crystal	symmetry	case	theory	remark	acceptor level (0/−1) above Ev [eV]
CaGeSiO₅	C2/c	Sb atom occupying a Ge lattice site	ML-r2SCAN with HSE06 band edges	further charges may be stable	4.63
radium indium tantalum oxide RaInTaO₅	C2/c	W atom occupying a Ta lattice site	ML-HSE06	further charges may be stable	4.00
CsCu4AsSe4	P21	Sn on Se's site	ML-HSE06	further charges may be stable	0.86
Sb₂OS₂	P-1	Te atom occupying a Sb lattice site	ML-r2SCAN+rVV10 with HSE06 band edges	further charges may be stable	1.72
Ca2BiF	P21/c	S on F's site	ML-DD-RSH-CAM	further charges may be stable	0.36
CdSiN2	I-42d	interstitial N	ML-r2SCAN with HSE06 band edges	further charges may be stable	2.54
AgAlGe2O6	C2/c	Mg on Al's site	ML-r2SCAN with HSE06 band edges	further charges may be stable	1.51
Cd₂SnSiAs₄	I-4	Cr atom occupying a Sn lattice site	ML-r2SCAN with HSE06 band edges	further charges may be stable	0.63
cobalt phosphide CoP₃	Im-3	N atom occupying a P lattice site	ML-HSE06	further charges may be stable	0.17
SrBe2Sb2	I4/mcm	Pt on Sr's site	ML-HSE06	further charges may be stable	0.16
ThCd2Cu3Mo2O13	I4/mmm	Nb on Th's site	ML-HSE06	further charges may be stable	3.07
stannite Ag₂CdSnS₄	-	In atom occupying a Cd lattice site	ML-r2SCAN+rVV10 with HSE06 band edges	further charges may be stable	1.45